| compound | space group | theory | remark | result |
|---|---|---|---|---|
| amorphous Li55Si32Hf13 oxynitride with 21% N | - | ML-r2SCAN with HSE06's shift | a learned potential made the glass; this method failed a lab check | predicted optical gap E$_{opt}$ from Tauc extrapolation 4.89 eV |
| PtTe/ML antimonene junction | - | ML-r2SCAN+rVV10 | - | W$_{ad}$ (unrelaxed) 0.39 J/m2 |
| amorphous Si$_{0.72}$B$_{0.28}$O$_{0.93}$N$_{0.62}$ | - | ML-r2SCAN+rVV10 | a learned potential made the glass | elastic modulus 111 GPa |
| magnesium nickel sulfide (Mg$_{3}$NiS$_{4}$) | P$\bar{4}$3m | ML-DFT (r2SCAN) | - | elastic shear modulus 19.1 GPa |